Learned estimates of DFT results for real and hypothetical materials:

crystal & space group & system & method & remark & result \\
\hline
InZr & I4$_{1}$/amd & - & ML-r²SCAN & - & electron-phonon resistivity at 300 K 36.5 μΩ·cm \\
ZnGeAsP & Cc & Al on Zn's site, in the growth that favours it most & ML-r2SCAN with HSE06 band edges & further charges may be stable & defect formation energy with E$_{F}$ halfway between the VBM and CBM 0.58 eV \\
Ti2RuO5 & Cc & - & ML-r2SCAN+U & without LO-TO splitting & highest optical phonon frequency at Γ 734 cm⁻¹ \\
AgSe$_{3}$SrY & P2$_{1}$/m & (100) face, from the bulk band edges & ML-HSE06 & - & ionization energy 5.44 eV \\
Bi$_{6}$La$_{2}$O$_{9}$Y$_{4}$ & I4/mmm & (001) face & ML-r²SCAN & - & work function 4.87 eV \\
BaBeCuS$_{4}$Zr & I-4 & (100) face & ML-r²SCAN & - & ionization energy 3.89 eV \\
a-ZrO$_{2}$ gate dielectric on 1L WS$_{2}$ & - & - & ML-r2SCAN with hybrid band edges & a learned potential made the glass; this method failed a lab check & conduction-edge offset (insulator relative to the semiconductor) 1.41 eV \\
AsC$_{2}$V$_{4}$Zn & P-6m2 & - & ML-r²SCAN & - & predicted bandgap energy 0.00 eV \\
film of CuZn (110) on PbWO$_{4}$ (101) (scheelite type) & - & - & ML-r2SCAN+rVV10 & this method failed a lab check & interfacial work of separation 0.52 J m⁻² \\
Na$_{3}$O$_{8}$ScV$_{2}$ & P-3m1 & neutral vacancy on the oxygen sublattice, oxygen chemical potential at its upper limit & ML-r²SCAN & - & E$_{f}$ 5.21 eV \\
Tm(SeS3)Cl & Pnma & (010) surface, from the bulk band edges & ML-r²SCAN & 4f levels left out & ionization energy 6.66 eV \\
interface of β-Al$_{0.25}$In$_{0.25}$Ga$_{1.5}$O$_{3}$ with β-Al$_{0.75}$Ga$_{1.25}$O$_{3}$, strained to β-Al$_{0.5}$Ga$_{1.5}$O$_{3}$ (001) & - & - & an ML model of a dielectric-dependent hybrid + SOC & this method failed a lab check & CBO (second layer relative to the first layer) 0.68 eV \\